# A fitted model's guesses for real and hypothetical materials (not calculations)

BaWO₄ (101) (scheelite type)/CuPd (110) interface
functional: ML-r²SCAN+rVV10 with HSE06 band edges
electron injection barrier: 2.89 eV